Estimates, from a fitted model

For each compound: ML-estimated Debye temperature θ_D [kelvin]; ML-estimated Young's modulus [GPa]; ML-estimated volume per atom [Å³]; ML-estimated ΔH_f [eV/atom]
O1 P1 300 27.3 16.6 -1.60
Al5 As1 Bi1 270 74 22 -0.08
In1 P2 Rb3 170 24.0 35 -0.50
Mo1 Nb1 S6 Sr2 300 82 21 -1.57
Co1 Ga4 Sc1 380 153 15.7 -0.48
Nb0.64Mo0.36 340 170 17.0 -0.10
Co3 Mg1 Ru1 370 183 13.0 -0.05
SmSr0.44Ba0.56NiO4 380 162 13.2 -2.70
Au1 Mg1 Sb1 210 71 22 -0.43
Cd2 H6 Ru1 (#225) 300 75 9.3 -0.01
In7 S10 240 56 23 -0.74
As2 Be1 Si1 460 142 18.7 -0.29
Cu0.94Ag0.06S 280 63 16.9 -0.27
Ce3 Cl3 K2 O6 Ti1 310 81 18.9 -3.23
NiGeS 430 165 15.0 -0.46
Ge1 Os1 280 189 14.6 -0.11